1. intermetallic YPtAg2 [Cmcm, no. 63]: ML-DFT-r2SCAN absorptive part of the interband relative permittivity at 0.75 eV 39
2. intermetallic Mg3Ni2CuAl3 [C2/m, no. 12]: ML-DFT-r2SCAN absorptive part of the interband relative permittivity at 0.75 eV 59